# Predictions of a model fitted to DFT for possibly hypothetical materials

Within ML-r2SCAN+rVV10, F-43m ScPtSb(110) on Fd-3m Si(100), fit 2 (remark: this method failed a lab check) is found to have an ideal work of separation (W<sub>sep</sub>) of 2.02 J m-2.
tetragonal TiAl<sub>3</sub>(112)/cubic K<sub>2</sub>Se(111) was studied in ML-r2SCAN+rVV10 (remark: this method failed a lab check), where its ideal work of separation (W<sub>sep</sub>) equals 0.40 J m-2.
Within ML-r2SCAN+rVV10, R-3m Bi3Se4(0001) on Fm-3m CaF2(111), fit 2 (remark: this method failed a lab check) is found to have an ideal work of separation (W<sub>sep</sub>) of 0.21 J m-2.
cubic GaN(110)/tetragonal XeIF<sub>7</sub>(001) was studied in ML-r2SCAN+rVV10 (remark: this method failed a lab check), where its ideal work of separation (W<sub>sep</sub>) equals 0.40 J m-2.
Within ML-r2SCAN+rVV10, cubic Co(100)/cubic GaSb(110) (remark: this method failed a lab check) is found to have an ideal work of separation (W<sub>sep</sub>) of 2.15 J m-2.
rhombohedral Th<sub>3</sub>N<sub>4</sub>(0001)/rhombohedral Sb<sub>2</sub>Te<sub>2</sub>Se(0001) was studied in ML-r2SCAN+rVV10 (remark: this method failed a lab check), where its ideal work of separation (W<sub>sep</sub>) equals 0.39 J m-2.
tetragonal V<sub>3</sub>S(110)/orthorhombic RuAs<sub>2</sub>(101) was studied in ML-r2SCAN+rVV10 (remark: this method failed a lab check), where its ideal work of separation (W<sub>sep</sub>) equals 3.17 J m-2.
Within ML-r2SCAN+rVV10, I4/mmm MoSi2(101) on Pnma Ir3Si4(100) (remark: this method failed a lab check) is found to have an ideal work of separation (W<sub>sep</sub>) of 3.19 J m-2.